Rough figures, taken from calculations and perturbed at random

According to approximate HSE06, N on O's site next to Sr on La's site in rhombohedral LaAlO3 [R-3c] has an E(-/2-) - E_VBM of 1.89 eV.
According to approximate HSE06, La vacancy in hexagonal La2O3 [P-3m1] (remark: the host may rearrange around v_La(-1)) has an E(-/3-) - E_VBM of 1.57 eV.